# Output of a DFT surrogate for possibly hypothetical materials (not first-principles results)

In0.125Ga0.875As/In0.0625Al0.4375Ga0.5As0.5P0.5 on GaAs0.25P0.75(001)
functional: ML-HSE06 + SOC
remark: this method failed a lab check
electron barrier from the first layer into the second: 0.1 eV

GaAs/InₓAl₁₋ₓP (x = 0.75) interface, strained to In₀.₅Ga₀.₅As (001)
functional: ML-HSE06 + SOC
remark: this method failed a lab check
electron barrier from the first layer into the second: 0.4 eV